Calculated results with some random noise added

Calculations on the nearest-neighbour pair of Si occupying one Zr site and substitutional C on the O site in monoclinic ZrO2 in P21/c with approximate HSE06 yield a ε(+2/-2) above the valence band maximum of 3.37 eV.